Surrogate-model predictions

{"formula": "SiC", "sg": "F-43m", "case": "Nb migration by the vacancy mechanism, 3C, on Si's site, paired with a vacancy of Si, charge -2", "xc": "estimated r²SCAN", "migration barrier [eV]": 3.8}